Source of all values: a machine-learned model estimating the named method's output, not calculations or measurements. Some random noise has been added.

Estimated vacancy-dopant cluster binding energy (amount by which the neutral cluster lies below all its isolated neutral parts) for the Mg2N2V cluster in Si (ML-predicted HSE06): about 7.21 eV.
ML-predicted r2SCAN puts the segregation energy per dopant atom for PdSn4 on Si(110) with substitutional B at the interface (remark: an idealized interface) at about -0.49 eV.
For the Ru_i defect at the junction of VSi2 and SiGe(001) (remark: an idealized interface), the ML-predicted r2SCAN interfacial segregation energy is -2.59 eV.
In ML-predicted HSE06, the binding energy (neutral pair relative to its separate neutral parts, positive if bound) associated with the nearest-neighbour configuration of the H_As substitutional defect and P on the In sublattice in In0.5Ga0.5As, with In and Ga in alternate (001) planes (the real alloy is mostly random) is 1.6 eV.
For Pt(001)/PtCoO2(01-12) (delafossite structure) with 5.8 atoms/nm² of C between film and substrate (remark: not checked against measurements), we find the ML-predicted r2SCAN relaxed adhesion energy (work per area to split the interface, minimized over which surface keeps the impurity) to be about 1.62 J/m2.
If ML-predicted HSE06 is used for the Li interstitial held at a dopant-vacancy complex of composition As3V in silicon, the resulting interstitial detachment energy (cost of moving the added interstitial far from the cluster, all species neutral) is 2.07 eV.
